Output of a DFT surrogate for possibly hypothetical materials (not simulated directly):

- AlGaN$_{2}$(000-1) contacted by HfRh$_{3}$: ML-r²SCAN with HSE06 band edges (remark: this method failed a lab check) Schottky barrier height for electrons 2.02 eV
- zinc oxide (000-1) contacted by Nb$_{3}$Rh: ML-r²SCAN with HSE06 band edges (remark: this method failed a lab check) Schottky barrier height for electrons 0.16 eV
- In$_{2}$AsP(001) contacted by YSn$_{3}$: ML-r²SCAN with HSE06 band edges (remark: this method failed a lab check) Schottky barrier height for electrons -0.34 eV
- cadmium selenide (000-1) contacted by VPt$_{3}$: ML-r²SCAN with HSE06 band edges (remark: this method failed a lab check) Schottky barrier height for electrons 0.29 eV
- diamond(001) contacted by VNi$_{2}$Ga: ML-r²SCAN with HSE06 band edges (remark: this method failed a lab check) Schottky barrier height for electrons 4.12 eV
- SiGe(110) contacted by Ni$_{3}$Sn$_{4}$: ML-r²SCAN with HSE06 band edges (remark: this method failed a lab check) Schottky barrier height for electrons 0.76 eV
- 3C-SiC(110) contacted by NiBi$_{2}$: ML-r²SCAN with HSE06 band edges (remark: this method failed a lab check) Schottky barrier height for electrons 0.67 eV
- β-Ga$_{2}$O$_{3}$(-201) contacted by Ca$_{2}$In: ML-r²SCAN with HSE06 band edges (remark: this method failed a lab check) Schottky barrier height for electrons -0.18 eV
- aluminum antimonide (001) contacted by VNi$_{2}$Ga: ML-r²SCAN with HSE06 band edges (remark: this method failed a lab check) Schottky barrier height for electrons 0.90 eV
- β-Ga$_{2}$O$_{3}$(010) contacted by lutetium monosilicide: ML-r²SCAN with HSE06 band edges (remark: this method failed a lab check) Schottky barrier height for electrons 0.02 eV
- ScRh3 on CdZnTe2(110): ML-r²SCAN with HSE06 band edges (remark: this method failed a lab check) Schottky barrier height for electrons 0.40 eV
- silicon(111) contacted by MoNi$_{3}$: ML-r²SCAN with HSE06 band edges (remark: this method failed a lab check) Schottky barrier height for electrons 0.55 eV
- ScNi2Ga on InAlAs2(001): ML-r²SCAN with HSE06 band edges (remark: this method failed a lab check) Schottky barrier height for electrons 0.25 eV
- zinc oxide (0001) contacted by dicopper antimonide: ML-r²SCAN with HSE06 band edges (remark: this method failed a lab check) Schottky barrier height for electrons -0.26 eV
- aluminum nitride (000-1) contacted by Nb$_{4}$N$_{5}$: ML-r²SCAN with HSE06 band edges (remark: this method failed a lab check) Schottky barrier height for electrons 2.41 eV
- germanium(111) contacted by YRh$_{2}$: ML-r²SCAN with HSE06 band edges (remark: this method failed a lab check) Schottky barrier height for electrons 0.47 eV